Within ML-r2SCAN with hybrid band edges, amorphous Mg0.6Ga0.4O1.2 on 4H-SiC (remark: a learned potential made the glass; this method failed a lab check) is found to have a conduction band offset (barrier for electrons) of -0.53 eV.

monolayer WS2 with an a-Ti0.9Sc0.1O1.95 overlayer was studied in ML-r2SCAN with hybrid band edges (remark: a learned potential made the glass; this method failed a lab check), where its conduction band offset (barrier for electrons) equals 0.11 eV.

Ga2AsP with an a-AlNdO3 overlayer was studied in ML-r2SCAN with hybrid band edges (remark: a learned potential made the glass; this method failed a lab check; 4f levels left out), where its conduction band offset (barrier for electrons) equals 1.76 eV.

amorphous Mg2Ga2O5 on 4H-SiC was studied in ML-r2SCAN with hybrid band edges (remark: a learned potential made the glass; this method failed a lab check), where its conduction band offset (barrier for electrons) equals -0.59 eV.

Within ML-r2SCAN with hybrid band edges, monolayer MoTe2 with an a-Zr0.6Zn0.4O1.6 overlayer (remark: a learned potential made the glass; this method failed a lab check) is found to have a conduction band offset (barrier for electrons) of 1.55 eV.

monolayer WSe2 with an a-TaLuO4 overlayer was studied in ML-r2SCAN with hybrid band edges (remark: a learned potential made the glass; this method failed a lab check), where its conduction band offset (barrier for electrons) equals 1.28 eV.

GaN with an a-CaBaO2 overlayer was studied in ML-r2SCAN with hybrid band edges (remark: a learned potential made the glass; this method failed a lab check), where its conduction band offset (barrier for electrons) equals 0.96 eV.

4H-SiC with an a-ErLaO3 overlayer was studied in ML-r2SCAN with hybrid band edges (remark: a learned potential made the glass; this method failed a lab check; 4f levels left out), where its conduction band offset (barrier for electrons) equals 0.00 eV.

Within ML-r2SCAN with hybrid band edges, GaN with an a-Y0.9Ge0.1O1.55 overlayer (remark: a learned potential made the glass; this method failed a lab check) is found to have a conduction band offset (barrier for electrons) of 1.42 eV.

SiGe3 with an a-MgSe overlayer was studied in ML-r2SCAN with hybrid band edges (remark: a learned potential made the glass; this method failed a lab check), where its conduction band offset (barrier for electrons) equals 1.54 eV.

Within ML-r2SCAN with hybrid band edges, monolayer MoSe2 with an a-LaO1.09N0.27 overlayer (remark: a learned potential made the glass; this method failed a lab check) is found to have a conduction band offset (barrier for electrons) of 2.39 eV.

GaN with an a-LaNbO4 overlayer was studied in ML-r2SCAN with hybrid band edges (remark: a learned potential made the glass; this method failed a lab check), where its conduction band offset (barrier for electrons) equals 1.39 eV.

amorphous Zr0.9Si0.1O1.6 on GaN was studied in ML-r2SCAN with hybrid band edges (remark: a learned potential made the glass; this method failed a lab check), where its conduction band offset (barrier for electrons) equals 1.43 eV.

InAs with an a-Y0.7Tb0.3O1.5 overlayer was studied in ML-r2SCAN with hybrid band edges (remark: a learned potential made the glass; this method failed a lab check; 4f levels left out), where its conduction band offset (barrier for electrons) equals 3.09 eV.

Within ML-r2SCAN with hybrid band edges, 4H-SiC with an a-Zr0.6Ta0.4O1.89Lu0.21 overlayer (remark: a learned potential made the glass; this method failed a lab check) is found to have a conduction band offset (barrier for electrons) of 0.14 eV.

Within ML-r2SCAN with hybrid band edges, after melting in r2SCAN, Ge with an a-Hf0.9La0.1O1.95 overlayer (remark: this method failed a lab check) is found to have a conduction band offset (barrier for electrons) of 2.73 eV.

4H-SiC with an a-Be0.9Ba0.1O0.86N0.1 overlayer was studied in ML-r2SCAN with hybrid band edges (remark: a learned potential made the glass; this method failed a lab check), where its conduction band offset (barrier for electrons) equals 1.47 eV.

Within ML-r2SCAN with hybrid band edges, GaSb with an a-Ga0.9B0.1O1.5 overlayer (remark: a learned potential made the glass; this method failed a lab check) is found to have a conduction band offset (barrier for electrons) of 0.27 eV.

Within ML-r2SCAN with hybrid band edges, monolayer WSe2 with an a-Ti0.8P0.2O2.1 overlayer (remark: a learned potential made the glass; this method failed a lab check) is found to have a conduction band offset (barrier for electrons) of -0.24 eV.

Within ML-r2SCAN with hybrid band edges, monolayer MoS2 with an a-Ti0.7Y0.3O1.85 overlayer (remark: a learned potential made the glass; this method failed a lab check) is found to have a conduction band offset (barrier for electrons) of 1.23 eV.

4H-SiC with an a-Zr0.9Y0.1O1.95 overlayer was studied in ML-r2SCAN with hybrid band edges (remark: a learned potential made the glass; this method failed a lab check), where its conduction band offset (barrier for electrons) equals 0.29 eV.

Within ML-r2SCAN with hybrid band edges, GaN with an a-Ge3Al4 overlayer (remark: a learned potential made the glass; this method failed a lab check) is found to have a conduction band offset (barrier for electrons) of 0.78 eV.

Within ML-r2SCAN with hybrid band edges, Si with an a-La0.9Ga0.1O1.5 overlayer (remark: a learned potential made the glass; this method failed a lab check) is found to have a conduction band offset (barrier for electrons) of 1.81 eV.

Within ML-r2SCAN with hybrid band edges, GaN with an a-N0.6In0.4O2.1 overlayer (remark: a learned potential made the glass; this method failed a lab check) is found to have a conduction band offset (barrier for electrons) of 1.24 eV.